Neither calculated nor measured, every value below is a machine-learned model's estimate of what the named method would find. Some random noise has been added.

Checked the surrogate r2SCAN energy of segregation (dopant at the optimal interface site minus dopant in the semiconductor) for the vanadium interstitial at the Si (110) face beneath a layer of Au₂Ga (remark: an idealized interface) and got about -1.6 eV.
The short answer is that the surrogate r2SCAN interfacial segregation energy (energy at the preferred interface site, taking the semiconductor interior as zero) for an interstitial zinc atom at the Si (100) face beneath a layer of NbN (rock salt) (remark: an idealized interface) is about -1.93 eV.
Checked the surrogate r2SCAN work of separation for the Co (0001)/N-terminated δ-MoN-structured MoN (112̄0) junction incorporating boron at a dose of 7.2e14 cm^-2 (remark: not checked against measurements) and got about 2.2 J m-2.
Q: What is the surrogate HSE06 complex binding energy for neutral pair from neutral constituents (isolated defects minus complex) for a pair made of a lanthanum substitutional on indium and the niobium interstitial (La_In–Nbᵢ) in bixbyite diindium trioxide (Ia3̄)? A: 0.48 eV.
Within surrogate r2SCAN, the interface segregation energy (lowest-energy interface site minus semiconductor bulk site) for an extra zinc atom between lattice sites at the interface of SiGe (110) with an overlayer of ZrMo₂ (remark: an idealized interface) comes to -3.0 eV.
Density functional theory with surrogate r2SCAN puts the relaxed separation energy per unit area for Zn (0001) on rhombohedral trifluoride-structured AlF₃ (011̄2) with an amount of fluorine equivalent to 1/3 ML between them (remark: not checked against measurements) at 1.2 J m-2.
Estimated E<sub>bind</sub> (positive = bound) for neutral pair from neutral constituents for Mn on Al's site next to interstitial Mo in wurtzite AlN (P63mc) (surrogate HSE06): about 2.4 eV.
For the total binding energy (fully separated minus clustered, neutral charge states throughout) of the vacancy-dopant cluster P3TeV in germanium (Ge), surrogate HSE06 yields about 6.47 eV.
For the binding energy (positive if they attract) (between neutral defects) of the (H$_\text{i}$–N$_\text{O}$) defect complex in anatase TiO$_2$, surrogate HSE06 yields 2.7 eV.
Result for the Pt₃Sn (relaxed from COD 1523555)/Si (100) interface with interstitial sodium (remark: an idealized interface), surrogate r2SCAN level, segregation energy (final minus initial energy as the dopant leaves the semiconductor interior for the best interface site): -2.7 eV.
Evaluating the relaxed work of adhesion for the NiAl (110)/ζ-Fe2N-structured Mo₂C (111) boundary decorated with fluorine at 6.1 atoms per nm² (remark: not checked against measurements) with surrogate r2SCAN gives 0.8 J m-2.
According to surrogate HSE06, the pairing energy (neutral defects, positive means attraction) for a N–W defect pair (N<sub>i</sub>–W<sub>Ce</sub>) in fluorite CeO<sub>2</sub> equals 1.43 eV.
The predicted segregation energy for one zirconium atom in an interstitial position at the boundary between Si (100) and a film of RhGe (remark: an idealized interface), using surrogate r2SCAN, is -2.7 eV.
